Learned estimates of DFT results for real and hypothetical materials

ML-r2SCAN+rVV10 gives C4H16Cl4N2O2Pd (P21/c) an effective mass (holes) of 6 m₀. ML-r2SCAN gives Na2LiF3 (Cmc2_1) an effective mass (holes) of 9 m₀.